Rough figures, taken from calculations and perturbed at random

Compound & Symmetry & Case & Functional & Remark & Result \\
\hline
α-quartz SiO$_2$ & - & (Mg$_{Si}$–C$_{O}$) defect complex & approximate HSE06 & C_O–Mg_Si(+1) may not be converged & transition level above valence band (+1/0) 4.29 eV \\
monoclinic HfO$_2$ & P2$_1$/c & (N$_{O}$–Al$_{Hf}$) defect complex & approximate HSE06 & Al_Hf–N_O(+4) has rearranged away from the named sites & transition level above valence band (+4/+3) 0.95 eV \\
θ-Al$_2$O$_3$ & - & (Vac$_{Al}$–Ga$_{Al}$) defect complex & approximate HSE06 & - & transition level above valence band (0/-1) 1.04 eV \\
4H-SiC & P63mc & As on Si's site next to Cl on C's site & approximate HSE06 & - & transition level above valence band (+2/+1) 2.76 eV \\
c-In$_2$O$_3$ & - & (O$_{i}$–Si$_{In}$) defect complex & approximate HSE06 & - & transition level above valence band (+3/+2) 0.26 eV \\
alpha-GaN & - & (In$_{Ga}$–Ca$_{Ga}$) defect complex & approximate HSE06 & - & transition level above valence band (0/-1) 0.67 eV \\
wurtzite AlN & - & (Sc$_{Al}$–C$_{N}$) defect complex & approximate HSE06 & C_N–Sc_Al(+4) may not be converged & transition level above valence band (+4/+3) -0.07 eV \\
diamond cubic Si & - & (Pt$_{Si}$–Bi$_{Si}$) defect complex & approximate HSE06 & - & transition level above valence band (+1/0) 0.49 eV \\
HfZrO4 & Pc & Al on Hf's site next to W on Hf's site, an ordered alloy & approximate HSE06 & - & transition level above valence band (+1/0) 3.38 eV \\
hexagonal BN & - & (Vac$_{N}$–C$_{B}$) defect complex & approximate HSE06 & C_B–v_N can rearrange into a lower defect & transition level above valence band (+1/0) 2.29 eV \\
cubic Y$_2$O$_3$ & Ia$\bar{3}$ & (Ge$_{Y}$–Al$_{Y}$) defect complex & approximate HSE06 & some electrons of Al_Y–Ge_Y(-3) may be the host's own; some electrons of Al_Y–Ge_Y(-5) may be the host's own; Al_Y–Ge_Y(-5) may not be converged & transition level above valence band (-3/-5) 5.16 eV \\
beta-Ga$_2$O$_3$ & - & (Ga$_{i}$–C$_{O}$) defect complex & approximate HSE06 & at or just beyond a band edge in HSE06 & transition level above valence band (+1/-1) 4.2 eV \\
sinoite (Si$_2$N$_2$O) & - & Vac$_{N}$ center & approximate HSE06 & v_N can rearrange into a lower defect & transition level above valence band (-1/-2) 5.86 eV \\
monoclinic ZrO2 & P21/c & Ca on Zr's site next to La on Zr's site & approximate HSE06 & the host may rearrange around Ca_Zr–La_Zr(0); the host may rearrange around Ca_Zr–La_Zr(-1) & transition level above valence band (0/-1) 0.74 eV \\
zinc blende InP & F$\bar{4}$3m & (Vac$_{P}$–Se$_{P}$) defect complex & approximate HSE06 & the host may rearrange around Se_P–v_P(0) & transition level above valence band (+2/0) 0.99 eV \\
rhombohedral LaAlO$_3$ & R$\bar{3}$c & Vac$_{O}$ center & approximate HSE06 & - & transition level above valence band (+2/+1) 4.26 eV \\